β-Al1.25In0.5Ga0.25O3/β-AlYO3 on β-In0.25Ga1.75O3(010)
functional: an ML model of a dielectric-dependent hybrid with spin–orbit coupling
remark: this method failed a lab check
valence band offset (β-Al1.25In0.5Ga0.25O3 relative to β-AlYO3): -0.2 eV

KNa3(O2)4 (C2/m), neutral O vacancy, O-rich
functional: ML-DFT (r2SCAN)
defect formation energy: 0.2 eV

amorphous Si60Al40 oxide
functional: ML-DFT (r2SCAN)
remark: a learned potential made the glass
E_form: -3.0 eV/atom

Pd2TlS3 (P-3m1, no. 164), V_{Pd} defect
functional: ML-hybrid DFT (HSE06)
remark: further charges may be stable
ε(1+/0) − Ev: 0.3 eV